Within ML-r²SCAN, tetragonal Ga2NiIn [P4/mmm] is found to have a plasmonic quality −ε1/ε2 at 633 nm of 0.67. Within ML-r2SCAN+rVV10, Ag2LaP2S6 [C2/c] (at 300 K) is found to have a heat capacity weighted anharmonic linewidth percent of frequency of 5.15.